Surrogate-model predictions

At the ML-predicted r²SCAN+rVV10 level, D03 Fe3Si(100) grown on cubic Co2MnGa(110) shows a work of separation of 4.53 J/m².
According to ML-predicted r²SCAN+rVV10, orthorhombic Pd3S(111) grown on bcc Mo(100) has a work of separation of 4.57 J/m².
According to ML-predicted r²SCAN+rVV10, cubic Cu3Au(111) grown on cubic RhSi(110) has a work of separation of 2.77 J/m².
At the ML-predicted r²SCAN+rVV10 level, cubic ScAl3(110) grown on orthorhombic SiSe2(010) (remark: this method failed a lab check: work of separation) shows a work of separation of 0.58 J/m².
According to ML-predicted r²SCAN+rVV10, Os(0001)/Si-terminated La2SiO5(010) (remark: this method failed a lab check: a work of adhesion's change between two substrates) has a work of separation of 1.14 J/m².
At the ML-predicted r²SCAN+rVV10 level, tetragonal Ta3B2(100) grown on cubic SnTe(100) (remark: this method failed a lab check: work of separation) shows a work of separation of 2.92 J/m².
At the ML-predicted r²SCAN+rVV10 level, hexagonal Nb2AlC(10-10) grown on trigonal SiO2(10-10) (remark: this method failed a lab check: work of separation) shows a work of separation of 1.95 J/m².
At the ML-predicted r²SCAN+rVV10 level, Pn-3m Ag2O(110) on Pnma LaLuO3(100) shows a work of separation of 1.47 J/m².
According to ML-predicted r²SCAN+rVV10, fcc Pt(110) grown on trirutile Bi2MgO6(110) (remark: this method failed a lab check: work of separation) has a work of separation of 2.5 J/m².
According to ML-predicted r²SCAN+rVV10, tetragonal MoSi2(101) grown on rhombohedral AgScO2(0001) (remark: this method failed a lab check: work of separation) has a work of separation of 2.11 J/m².
At the ML-predicted r²SCAN+rVV10 level, cubic RuAl(111) grown on pyrochlore Bi2Ru2O7(111) shows a work of separation of 2.93 J/m².
At the ML-predicted r²SCAN+rVV10 level, hexagonal Mg(0001) grown on tetragonal MoSi2(001) shows a work of separation of 2.03 J/m².
At the ML-predicted r²SCAN+rVV10 level, wurtz-stannite Cu2HgSiS4(010) grown on cubic Xe(111) shows a work of separation of 0.18 J/m².
According to ML-predicted r²SCAN+rVV10, P63/mmc Ta2GaC(0001) on I41/a BaMoO4(101) (remark: this method failed a lab check: work of separation) has a work of separation of 1.14 J/m².
According to ML-predicted r²SCAN+rVV10, fcc Pt(110) grown on tetragonal Cu2ZnSnSe4(100) (remark: this method failed a lab check: work of separation) has a work of separation of 2.46 J/m².
At the ML-predicted r²SCAN+rVV10 level, Pnnm CrB4(100) on P42/mnm MgF2(101) (remark: this method failed a lab check: work of separation) shows a work of separation of 1.13 J/m².
At the ML-predicted r²SCAN+rVV10 level, Ibam Ti6Ge5(110) on Fddd TiGe2(111) shows a work of separation of 3.15 J/m².
At the ML-predicted r²SCAN+rVV10 level, tetragonal Sn(100) grown on hexagonal Pd2Ge(11-21) shows a work of separation of 1.7 J/m².
At the ML-predicted r²SCAN+rVV10 level, SiO2(100) (P41212) grown on tetragonal AgInSe2(110) shows a work of separation of 1.42 J/m².
According to ML-predicted r²SCAN+rVV10, P63mc CdS(11-20) on P213 RuGe(100) has a work of separation of 1.38 J/m².
At the ML-predicted r²SCAN+rVV10 level, rhombohedral Bi4Se3(0001) grown on hexagonal Tc(0001) shows a work of separation of 2.09 J/m².
According to ML-predicted r²SCAN+rVV10, rhombohedral Ni3S2(01-12) grown on pyroxene-type BiGaO3(001) (remark: this method failed a lab check: work of separation) has a work of separation of 1.28 J/m².
At the ML-predicted r²SCAN+rVV10 level, cubic Nb3Al2C(110) grown on cubic AgBr(110) (remark: this method failed a lab check: work of separation) shows a work of separation of 1.84 J/m².
According to ML-predicted r²SCAN+rVV10, Pnnm Ti2Se(100) on Fm-3m Ac(111) has a work of separation of 2.13 J/m².